Approximate values from a learned model for known or invented materials (not first-principles results):

[ML-r2SCAN+rVV10] tetragonal NbPd3(001) on top of tetragonal Si3Ge(112) [diamond structure (110)] (remark: this method failed a lab check): work of separation W_sep = 3.79 J m⁻²
[ML-r2SCAN+rVV10] hexagonal Ta2GaC(0001) on top of monoclinic As2Te3(001) (remark: this method failed a lab check): work of separation W_sep = 3.14 J m⁻²
[ML-r2SCAN+rVV10] trigonal La2O3(01-11) on top of Ta3As5(001) (Cmcm) (remark: this method failed a lab check): work of separation W_sep = 1.55 J m⁻²
[ML-r2SCAN+rVV10] F-43m CuBr(110) on P63/mmc Nb2AlC(10-10) (remark: this method failed a lab check): work of separation W_sep = 1.24 J m⁻²
[ML-r2SCAN+rVV10] rhombohedral Al2O3(01-12) on top of tetragonal Sr3SiO5(110), lattice match 2 (remark: this method failed a lab check): work of separation W_sep = 1.46 J m⁻²
[ML-r2SCAN+rVV10] bcc Ra(111) on top of sulvanite-type Cu3VSe4(100) (remark: this method failed a lab check): work of separation W_sep = 1.61 J m⁻²
[ML-r2SCAN+rVV10] cubic CeO2(110) on top of cubic YSe(100) (remark: this method failed a lab check): work of separation W_sep = 2.45 J m⁻²
[ML-r2SCAN+rVV10] tetragonal LaOF(100) on top of tetragonal ZnGa2S4(100) (remark: this method failed a lab check): work of separation W_sep = 0.26 J m⁻²